Estimates for ideal, clean interfaces

Calculations on orthorhombic V<sub>3</sub>B<sub>4</sub>(112) on a cubic PbS(100) substrate with ML-estimated r2SCAN+rVV10 (remark: this method failed a lab check: work of separation) yield a work of separation of 1.4 J/m².

With ML-estimated r2SCAN+rVV10, we obtain for Pm-3n W(110) on Pm-3m BaMoO3(111) a work of separation of 3.6 J/m².